Estimated by a model fitted to DFT

surrogate HSE06 hybrid DFT gives the As(Ga)–W(Ga) complex in zinc-blende gallium(III) arsenide (remark: shallow levels aren't counted) a charge-state transition level (2+/+) referenced to the VBM of 0.51 eV. estimated r2SCAN meta-GGA gives P migration by the vacancy mechanism in Y2O3 [Ia-3] (bixbyite, on O's site, paired with a vacancy of O, charge +3) a migration barrier of 1.85 eV. ML-estimated HSE06 hybrid DFT gives the Coᵢ–Feᵢ complex in zinc-blende boron monoarsenide a binding energy Eb (energy cost of separating the pair) for Coᵢ[+] + Feᵢ[+] -> (Coᵢ-Feᵢ)[2+] of -0.2 eV. ML-estimated r2SCAN meta-GGA gives Ptᵢ migration in rhombohedral aluminium oxide [R3̄c] (corundum, q=+4) a migration barrier of 4.34 eV. surrogate HSE06 hybrid DFT predicts that the Se(P)–Si(P) complex in cubic gallium(III) phosphide has a binding energy Eb (energy cost of separating the pair) for neutral pair from neutral constituents of 2.56 eV. estimated r2SCAN meta-GGA gives Co migration by the interstitial mechanism in In2O3 [Ia-3] (bixbyite, charge 0) a migration barrier of 0.58 eV. ML-estimated HSE06 hybrid DFT gives As on Si's site next to Pd on C's site in 4H-SiC [P63mc] (remark: shallow levels aren't counted) a charge-state transition level (2+/+) referenced to the VBM of 0.63 eV. estimated HSE06 hybrid DFT gives the Pd(Si)–Mnᵢ complex in c-elemental silicon (remark: shallow levels aren't counted) a charge-state transition level (+/0) referenced to the VBM of 0.69 eV. estimated HSE06 hybrid DFT gives the Cd(Hf)–Y(Zr) complex in monoclinic hafnium zirconate [Pc] (ordered alloy) a binding energy Eb (energy cost of separating the pair) for Fermi level in the middle of the gap of -0.22 eV. ML-predicted HSE06 hybrid DFT gives the Mo(Ga)–S(O) complex in beta-gallia a binding energy Eb (energy cost of separating the pair) for Fermi level in the middle of the gap of -0.03 eV. surrogate HSE06 hybrid DFT gives the Br(O)–Cᵢ complex in wurtzite zinc(II) oxide [P6₃mc] (remark: shallow levels aren't counted) a charge-state transition level (2+/+) referenced to the VBM of 1.2 eV. ML-estimated HSE06 hybrid DFT predicts that the Fe(Ga)–Se(N) complex in hexagonal gallium(III) nitride has a binding energy Eb (energy cost of separating the pair) for neutral pair from neutral constituents of 1.39 eV.